Machine-learning estimates, not calculations

formula	symmetry	case	theory	remark	result
2H-MoS2	-	Ge on Mo's site next to Zn on Mo's site	ML-HSE06	-	binding energy when E_F lies at mid-gap 0.07 eV
α-Al2O3	-	Be on Al's site next to Cl on O's site	ML-predicted HSE06	-	binding energy (positive if they attract) (Be_Al(+2) + Cl_O(+1) → Be_Al–Cl_O(+3)) 0.83 eV
bixbyite In2O3	-	Ca_In-Ga_In pair	surrogate HSE06	-	neutral binding energy 0.36 eV
monoclinic ZrO2	-	nearest-neighbor pair of tungsten substituting for zirconium and lanthanum substituting for zirconium	ML-HSE06	-	binding energy at E_F = the conduction band's bottom 0.01 eV
SrTiO3	I4/mcm	interstitial F diffusion, tetragonal, charge +1	ML-estimated HSE06	-	rate-limiting migration barrier 2.16 eV
diamond	-	nearest-neighbor pair of an extra, interstitial F atom and a Be_C substitution	estimated HSE06	shallow levels aren't counted	-2/-3 thermodynamic level (from VBM) 4.47 eV
HfZrO4	Pc	nearest-neighbor pair of an O atom at an interstitial site and substitutional Zn on the Hf sublattice, an ordered alloy	surrogate HSE06	-	defect-pair binding energy for Zn_Hf(-4) + O_i(-2) → Zn_Hf–O_i(-6) -0.19 eV
monoclinic HfO2	-	1NN complex of the Ti_Hf substitutional defect with K at an interstitial site	ML-HSE06	shallow levels aren't counted	E(+1/0) − E_VBM 3.38 eV
4H-SiC	-	interstitial K atom paired with W occupying one Si site at nearest-neighbour distance	surrogate HSE06	-	binding energy of the complex formed via W_Si(-1) + K_i(+1) + e⁻ → W_Si–K_i(-1) 1.12 eV
Si-I	-	extra Fe atom between lattice sites next to the Zn-on-Si substitution	ML-estimated HSE06	shallow levels aren't counted	depth of the 0/-1 level below the CBM 0.51 eV
rutile SnO2	-	nearest-neighbor pair of Ca on the Sn site and C in place of one O atom	ML-estimated HSE06	-	binding energy (positive if they attract) (C_O(+2) + Ca_Sn(-2) → C_O–Ca_Sn(0)) 2.34 eV
InGaZnO4	P2/m	complex of substitutional In on the O sublattice and a missing O atom, an ordered alloy	ML-predicted HSE06	shallow levels aren't counted	+5/+3 thermodynamic level below the CBM 1.76 eV
β-Si3N4	-	C in place of one Si atom next to Y substituting for Si	estimated HSE06	shallow levels aren't counted	position of the -2/-3 level above the VBM 4.72 eV
hexagonal La2O3	P-3m1	1NN complex of substitutional Si on the La site with Cu substituting for La	estimated HSE06	-	fixed-charge binding energy for Cu_La(-4) + Si_La(-1) → Cu_La–Si_La(-5) 0.38 eV
rutile TiO2	P42/mnm	B in place of one Ti atom next to an O atom at an interstitial site	ML-predicted HSE06	-	binding energy (positive if they attract) (Fermi level at mid-gap) 0.57 eV
hexagonal GeO2	-	Ge vacancy and substitutional Na on the Ge site side by side	surrogate HSE06	shallow levels aren't counted	ε(-2/-3) measured down from the conduction band edge 1.84 eV